Machine-learning estimates, not calculations

Crystal, Case, Method, Result
4H-SiC, Be_Si-Bi_C pair, estimated HSE06, binding energy evaluated at the conduction band's bottom 1.56 eV
monoclinic HfO2, indium at a hafnium site next to a Mn_Hf substitution, ML-predicted HSE06, "energy lowering upon pairing, In_Hf(-1) + Mn_Hf(-2) → In_Hf–Mn_Hf(-3) -0.36 eV"